We used a machine-learned model to estimate what the named method would give for every value below; these are not calculations or measurements. Some random noise has been added.

In estimated HSE06, the binding energy (positive if they attract) (between neutral defects) associated with a pair made of Cl on the O site and H on the O site in zircon (O4SiZr) is 3.1 eV.
In estimated HSE06, the association energy (neutral pair from neutral constituents, > 0 is attractive) associated with As on Ge's site next to interstitial F in alpha-quartz GeO2 (P3121) is about 3.93 eV.
When the complex formed by a N interstitial and an interstitial Zr atom in sinoite (Si₂N₂O) is treated with estimated HSE06, the binding energy (isolated defects minus complex) for neutral defects is about 5.3 eV.
For a system consisting of W (110) on B-terminated HfB2 (0001) with a sheet density of 3.5e14 N atoms per cm² trapped beneath the film (remark: not checked against measurements), the estimated r2SCAN work of adhesion (energy per area to part the interface into relaxed surfaces, leaving the impurity where the energy is lower) is 3.3 J/m^2.
For the work of adhesion (energy per area to part the interface into relaxed surfaces, leaving the impurity where the energy is lower) for a film of Cu (111) on MoO2 (010) with 8.7 B atoms per square nanometre at the interface (remark: not checked against measurements), the estimated r2SCAN value is 1.4 J/m^2.
With exchange and correlation described by estimated HSE06, the binding energy of the complex for neutral defects (positive = bound) for O-site Sb next to an interstitial Zr atom (Sb_O–Zr_i) in beta-gallium oxide (C2/m, no. 12) is about 0.9 eV.
The estimated r2SCAN prediction for the work of adhesion (energy per area to part the interface into relaxed surfaces, leaving the impurity where the energy is lower) of NiAl (110) on VB (101) with Mg at a coverage of 0.17 ML trapped beneath the film (remark: not checked against measurements) is 2.2 J/m^2.
Based on estimated HSE06, the incremental interstitial binding energy for the complex formed when interstitial Ag joins a dopant-vacancy complex of composition NV in germanium (Ge) (remark: all defects neutral) is estimated at about 3.6 eV.
For reference, the estimated HSE06 binding energy Eb (neutral pair from neutral constituents, isolated defects minus complex) for Cl incorporated on the P sublattice adjacent to a Co interstitial defect in GaP (gallium phosphide) is 0.6 eV.
Our estimated HSE06 estimate of the E<sub>b</sub> for neutral pair from neutral constituents (positive if bound) for a defect pair of an O interstitial defect and Se at the Si position in zinc-blende Si<sub>0.5</sub>Ge<sub>0.5</sub> (F-43m, an ordered alloy) is 0.8 eV.
Based on estimated r2SCAN, the dopant segregation energy for a substitutional Sn atom where W meets Si (110) (remark: an idealized interface) is estimated at about 0.11 eV.
